Approximate values: calculated results with some random noise added.

Applied to the La3Nb/amorphous SiO2 interface (remark: a learned potential made the glass), approximate r2SCAN gives the work of separation W_sep without relaxation as 2.85 J m-2.
If approximate HSE06 is used for the V(O)-C(Si) associate in low quartz (silicon(IV) oxide), the resulting (−1/−2) charge transition level above the VBM is about 7.33 eV.
The table lists the approximate r2SCAN site energy inside Si0.75Ge0.25 with respect to that inside Si for Be incorporated on Ge or Si sites at the boundary between the Si0.75Ge0.25 layer and the underlying Si(110) (1.19×10¹⁴ per cm²) (remark: the alloy is an ordered stand-in) as about -0.37 eV.
For C in place of Ge or Si at the interface of Si0.5Ge0.5 on Ge(001) (1.55×10¹⁴ per cm²) (remark: the alloy is an ordered stand-in), the approximate r2SCAN change in the band discontinuities (Si0.5Ge0.5 minus germanium) is 0.01 eV.
For reference, the approximate r2SCAN E(d = 3.23 Å) − E(nearest pair) for q = -1 (lowest found) for the V(Zn)-Cl(O) associate in zinc monoxide is 1.13 eV.
Question: For the P(Si)-B(Si) associate in elemental silicon, what is the pairing energy (neutral defects, isolated defects minus complex) in approximate HSE06? Answer: 1.20 eV.
The approximate r2SCAN+rVV10 result for the work of interfacial separation of P2/c InTaO4(010) on C2/m ZnV2O6(001) is 0.9 J m-2.
Note that the approximate r2SCAN ΔE_seg (GaAs bulk → interface) for substitutional Mn on the Ga or In site at the In0.25Ga0.75As/GaAs(001) heterointerface (1.56×10¹⁴ per cm²) is -0.29 eV.
At the approximate HSE06+SOC level, the valence band offset Ev(Ge) − Ev(ZnSe0.75Te0.25) for the Ge–ZnSe1−xTex (x = 0.25) heterointerface grown on Ge(110) is 1.08 eV.
